These calculated values have been blurred a little, so none is exact

Within approximate HSE06, Zn on Si's site next to interstitial Si in silicon (remark: Zn_Si–Si_i(0) has rearranged away from the named sites) is found to have a binding energy, neutral complex from neutral partners of 3.45 eV. Within approximate HSE06, the N_O-V_O pair in theta-Al2O3 is found to have a E_B (neutral) of 1.1 eV. The N monovacancy in the first coordination shell of Sn on the Ga sublattice in wurtzite GaN was studied in approximate HSE06, where its binding energy (positive if they attract) (between neutral defects) equals 1.48 eV. Within approximate r2SCAN, F in interstitial configuration in rock-salt TiN is found to have a long-range migration barrier (in all three dimensions) of 0.75 eV. Within approximate r2SCAN, H migration by the interstitial mechanism in SiO2 (P3221) (α-quartz, charge +1) is found to have a migration enthalpy (along [0 0 1]) of 0.43 eV. Within approximate r2SCAN, zirconium hopping via vacancies in BAs (F-43m) (zinc-blende, on B's site, paired with a vacancy of B, charge -2) is found to have a diffusion barrier (in all three dimensions) of 3.51 eV. Si on the Hf site next to an O vacancy in monoclinic HfO2 was studied in approximate HSE06, where its charge-neutral pair binding energy equals 0.92 eV. Within approximate HSE06, Mg on Ga's site next to Mg on Ga's site in β-Ga2O3 is found to have an equilibrium binding energy at the host's own trapped hole's level of 0.21 eV. Within approximate HSE06, the nearest-neighbour pair of substitutional P on the Ge site and substitutional P on the Ge site in zinc-blende SiGe (an ordered alloy) (remark: P_Ge–P_Ge(0) can rearrange into a lower defect; P_Ge–P_Ge can rearrange into a lower defect) is found to have a binding energy (positive if they attract) (Fermi level at the conduction band's bottom) of -0.03 eV. Within approximate r2SCAN, Sn on the Ti site paired with a Ti vacancy, q = -4 in anatase TiO2 (remark: The r2SCAN search in 96 sites also met a path whose top is at only about 2.1 eV) is found to have a migration barrier (in all three dimensions) of 2.35 eV. Within approximate r2SCAN, the interstitial Ti atom with charge +2 in rutile GeO2 (remark: At the highest saddle the closed shell isn't the lowest electronic state) is found to have a migration enthalpy (along [0 0 1]) of 2.32 eV. Within approximate HSE06, a complex of Na substituting for Sn and the O monovacancy at nearest-neighbour separation in tetragonal SnO is found to have a binding energy (positive if they attract) (Na_Sn(-1) + v_O(+2) → Na_Sn–v_O(+1)) of 0.27 eV.